Estimates for ideal, clean interfaces

## body-centered cubic molybdenum(100) deposited on orthorhombic BaPdS2(110)
surrogate r2SCAN+rVV10 results
remark: this method failed a lab check: work of separation
work of separation: 2.63 J/m2

## tetragonal Cu2HgSiTe4(001) deposited on NaCl-type lithium iodide (100)
surrogate r2SCAN+rVV10 results
work of separation: 0.38 J/m2